Machine-learning estimates for known or invented materials (not calculations).

At the ML-r²SCAN level, Ga in W at 850 K shows a free energy of segregation to grain boundaries of -0.98 eV. At the ML-r²SCAN level, Be in the Cu matrix (T = 900 K) shows a free energy of segregation to grain boundaries of -0.39 eV.